At the ML-r2SCAN level, orthorhombic La3PtSi2 in Pnma shows an E_f of -0.94 eV atom⁻¹.
According to ML-r2SCAN, orthorhombic In2IrO5 in Pnma has an electrical resistivity at 300 K of 73 uOhm cm.
According to ML-r²SCAN+U, the monoclinic Ac3SbB2O9(021) surface in C2/m has a surface energy γ of 0.67 J m⁻².
According to ML-r2SCAN, the tetragonal La2Pd3AlIr4(112) surface in P-4m2 has a work function of 4.09 eV.
According to ML-r²SCANh, tetragonal Li2Zn16Ga7Cu7S31 in I-4 (remark: without LO-TO splitting) has an ω_max(Γ) of 392 cm^-1.
At the ML-r²SCAN+rVV10 level, hexagonal RbHg(NO3)F2 in P63/mmc shows an E_f of -1.26 eV atom⁻¹.
At the ML-r²SCAN with HSE06 band edges level, a substitutional As impurity at the Te site in tetragonal ordered BeTe0.5Se0.5 in I-42d (remark: further charges may be stable) shows a charge-state transition level (0/-1) referenced to the VBM of 0.55 eV.
At the ML-r2SCAN level, the tetragonal LaYMn4Sn4(001) surface in P4/mmm shows a work function of 2.78 eV.